{"formula": "cubic Na6Ca2C4O16S", "sg": "No. 203", "xc": "ML-r2SCAN meta-GGA", "max. phonon frequency [1/cm]": 1547}
{"formula": "rhombohedral K18Te6IrSe3Br15", "sg": "No. 167", "xc": "ML-r2SCAN+rVV10", "max. phonon frequency [1/cm]": 210}
{"formula": "tetragonal CsH4F5", "sg": "No. 88", "xc": "ML-r2SCAN meta-GGA", "max. phonon frequency [1/cm]": 2988}
{"formula": "monoclinic Bi2Ag3TaY2S10", "sg": "No. 9", "xc": "ML-r2SCAN+rVV10", "max. phonon frequency [1/cm]": 378}
{"formula": "PbInTeSe", "sg": "R3m", "xc": "ML-r2SCAN+rVV10", "max. phonon frequency [1/cm]": 148}
{"formula": "trigonal Pa2PbO6", "sg": "No. 164", "xc": "ML-r2SCAN meta-GGA", "max. phonon frequency [1/cm]": 706}
{"formula": "monoclinic Sn2CdCaAsP3", "sg": "No. 5", "xc": "ML-r2SCAN meta-GGA", "max. phonon frequency [1/cm]": 356}
{"formula": "triclinic Bi3Ni6Sc2Zr4Sb3", "sg": "No. 2", "xc": "ML-r2SCAN meta-GGA", "max. phonon frequency [1/cm]": 266}
{"formula": "tetragonal CuSrF4", "sg": "No. 140", "xc": "ML-r2SCAN meta-GGA", "max. phonon frequency [1/cm]": 552}
{"formula": "orthorhombic VGd3O6", "sg": "No. 64", "xc": "ML-r2SCAN+U", "max. phonon frequency [1/cm]": 672}
{"formula": "rhombohedral Hf3Ga5C8", "sg": "No. 166", "xc": "ML-r2SCAN meta-GGA", "max. phonon frequency [1/cm]": 905}
{"formula": "hexagonal NiYAs", "sg": "No. 194", "xc": "ML-r2SCAN meta-GGA", "max. phonon frequency [1/cm]": 266}
{"formula": "rhombohedral RuMgBi2O6", "sg": "No. 148", "xc": "ML-r2SCAN meta-GGA", "max. phonon frequency [1/cm]": 668}
{"formula": "Fe2CuNaS4", "sg": "I-4", "xc": "ML-r2SCAN meta-GGA", "max. phonon frequency [1/cm]": 391}
{"formula": "monoclinic Nb6Mn2GeO18", "sg": "No. 6", "xc": "ML-r2SCAN+U", "max. phonon frequency [1/cm]": 895}
{"formula": "triclinic BiVTi4Sr2O14", "sg": "No. 2", "xc": "ML-r2SCAN meta-GGA", "max. phonon frequency [1/cm]": 922}
{"formula": "orthorhombic Tm2CaS4", "sg": "No. 62", "xc": "ML-r2SCAN meta-GGA", "max. phonon frequency [1/cm]": 352}
{"formula": "hexagonal Sn5In3Zr3Te10", "sg": "No. 187", "xc": "ML-r2SCAN meta-GGA", "max. phonon frequency [1/cm]": 202}
{"formula": "tetragonal Zn2Ba2As2O", "sg": "No. 139", "xc": "ML-r2SCAN+rVV10", "max. phonon frequency [1/cm]": 397}
{"formula": "cubic BiNiLa", "sg": "No. 216", "xc": "ML-r2SCAN meta-GGA", "max. phonon frequency [1/cm]": 155}
{"formula": "orthorhombic Ba3TeS2", "sg": "No. 71", "xc": "ML-r2SCAN meta-GGA", "max. phonon frequency [1/cm]": 231}
{"formula": "monoclinic RhFeSe4", "sg": "No. 10", "xc": "ML-r2SCAN meta-GGA", "max. phonon frequency [1/cm]": 272}
{"formula": "orthorhombic TiZrSi", "sg": "No. 69", "xc": "ML-r2SCAN meta-GGA", "max. phonon frequency [1/cm]": 391}
{"formula": "orthorhombic RuAgLa4Ba2O10", "sg": "No. 65", "xc": "ML-r2SCAN meta-GGA", "max. phonon frequency [1/cm]": 665}
{"formula": "monoclinic SnSr5Te6", "sg": "No. 12", "xc": "ML-r2SCAN+rVV10", "max. phonon frequency [1/cm]": 161}
{"formula": "orthorhombic CuCsF5", "sg": "No. 71", "xc": "ML-r2SCAN meta-GGA", "max. phonon frequency [1/cm]": 698}
{"formula": "Ca5PN5", "sg": "C2/m", "xc": "ML-r2SCAN meta-GGA", "max. phonon frequency [1/cm]": 912}
{"formula": "MgAl2GeN4", "sg": "I-42m", "xc": "ML-r2SCAN meta-GGA", "max. phonon frequency [1/cm]": 860}
{"formula": "monoclinic NbTlO2F2", "sg": "No. 7", "xc": "ML-r2SCAN meta-GGA", "max. phonon frequency [1/cm]": 946}
{"formula": "monoclinic Ti3NiMgO8", "sg": "No. 6", "xc": "ML-r2SCAN+U", "max. phonon frequency [1/cm]": 863}
{"formula": "BaAcAgO3", "sg": "P21/m", "xc": "ML-r2SCAN meta-GGA", "max. phonon frequency [1/cm]": 577}
{"formula": "triclinic PaFe3Ca3Si2O14", "sg": "No. 1", "xc": "ML-r2SCAN+U", "max. phonon frequency [1/cm]": 1016}